Rough figures, taken from calculations and perturbed at random

Compound & Space group & Case & Theory & Remark & Result \\
\hline
2H-MoS2 & P63/mmc & C on S's site next to N on S's site & approximate DFT-HSE06 & - & association energy (Fermi level at the conduction band minimum, positive means attraction) 0.01 eV \\
monoclinic hafnium zirconate (HfZrO₄) & Pc & La-for-Hf substitution paired with a W-for-Hf substitution, an ordered alloy & approximate DFT-HSE06 & - & association energy (La_Hf⁻ + W_Hf⁻ -> (La_Hf–W_Hf)²⁻, positive means attraction) -0.19 eV \\
4H-carborundum & - & C vacancy paired with an interstitial H atom & approximate DFT-HSE06 & - & association energy (V_C⁰ + Hᵢ⁻ -> (V_C–Hᵢ)⁻, positive means attraction) 1.44 eV \\
β-gallia & - & In-for-Ga substitution paired with a Mg-for-Ga substitution & approximate DFT-HSE06 & - & association energy (In_Ga⁰ + Mg_Ga⁰ -> (In_Ga–Mg_Ga)⁰, positive means attraction) 0.06 eV \\
C & Fd-3m & Be on C's site next to a vacancy of C & approximate DFT-HSE06 & - & association energy (Be_C⁰ + V_C⁺ -> (Be_C–V_C)⁺, positive means attraction) 4.78 eV \\
α-Al2O3 & R-3c & Ca on Al's site next to a vacancy of Al & approximate DFT-HSE06 & Ca_Al–v_Al can rearrange into a lower defect; v_Al can rearrange into a lower defect & association energy (Ca_Al⁻ + V_Al⁻ -> (Ca_Al–V_Al)²⁻, positive means attraction) 1.13 eV \\
wurtzite aluminium nitride & P6₃mc & aluminum–nitrogen divacancy & approximate DFT-HSE06 & v_Al can rearrange into a lower defect & association energy (V_Al⁺ + V_N⁺ -> (V_Al–V_N)²⁺, positive means attraction) 3.01 eV \\
m-hafnium dioxide & - & Sc-for-Hf substitution paired with a Ta-for-Hf substitution & approximate DFT-HSE06 & - & association energy (neutral pair from neutral constituents, positive means attraction) 4.51 eV \\
α-gallium(III) nitride & - & S-for-N substitution paired with a N vacancy & approximate DFT-HSE06 & - & association energy (S_N⁺ + V_N⁻ -> (S_N–V_N)⁰, positive means attraction) 0.83 eV \\
diamond cubic elemental silicon & Fd-3m & substitutional Au paired with an interstitial Li atom & approximate DFT-HSE06 & - & association energy (Au_Si⁻ + Liᵢ⁺ + 2 e⁻ -> (Au_Si–Liᵢ)²⁻, positive means attraction) 1.58 eV \\